Estimates for ideal, clean interfaces

Calculations on P-3m1 Co2AlSi2(01-11) grown on Pm-3m KNiF3(100) with ML-predicted r2SCAN+rVV10 (remark: this method failed a lab check: work of separation) yield a work of separation of 1 J/m². With ML-predicted r2SCAN+rVV10, we obtain for I41/amd MoB(001) grown on P-3m1 CaCd2Sb2(10-11) (remark: this method failed a lab check: work of separation) a work of separation of 1.3 J/m². With ML-predicted r2SCAN+rVV10, we obtain for P4/mmm PdHg(101) grown on I41/amd MoB(001) a work of separation of 2.6 J/m². Calculations on P6222 NbGe2(0001) grown on Cmcm YGe(010) with ML-predicted r2SCAN+rVV10 yield a work of separation of 2.8 J/m². With ML-predicted r2SCAN+rVV10, we obtain for Pm-3m TbHg(110) grown on R-3 NiTiO3(10-11) (remark: this method failed a lab check: work of separation) a work of separation of 2.4 J/m². With ML-predicted r2SCAN+rVV10, we obtain for P63/mmc Ti2AlC(0001) on I4/m Ta4N5(100) a work of separation of 4.2 J/m². With ML-predicted r2SCAN+rVV10, we obtain for Fm-3m LaMg3(100) grown on Pm-3m SrTl(100) a work of separation of 1.8 J/m². With ML-predicted r2SCAN+rVV10, we obtain for P42/mnm FeGa3(001) grown on F-43m BP(100) a work of separation of 2.8 J/m².